Properties predicted by machine learning for possibly hypothetical materials (not first-principles results).

Ca8In3Sb3AtN14 [P-42m], Gd on Ca's site
functional: ML-HSE06
remark: further charges may be stable; 4f levels left out
E(+1/0) - E_VBM: 1.10 eV

Ti4Au2In5 [P2/m], (001) surface
functional: ML-r2SCAN
work function: 4.28 eV

Ba₂NF(101̄4) covered by MgPd(110)
functional: ML-r²SCAN+rVV10 with HSE06 band edges
remark: this method failed a lab check
electron barrier height: 0.57 eV

NiMg3 [Pmmm]
functional: ML-r2SCAN
Drude plasma frequency: 5.46 eV

BaDyAgSe3 [Cmcm], (151) surface
functional: ML-r2SCAN
remark: 4f levels left out
IP: 4.46 eV

FrAlSe2 [C2/c], (10-1) surface
functional: ML-r²SCAN+rVV10
IP: 4.84 eV

Hf10Be15Co3Sb8As3 [R3m]
functional: ML-r2SCAN
Drude plasma frequency: 1.55 eV

Hg2Sc(BHf4N4)3(HfN)4 [P3m1]
functional: ML-HSE06+D3
E_form: -1.67 eV/atom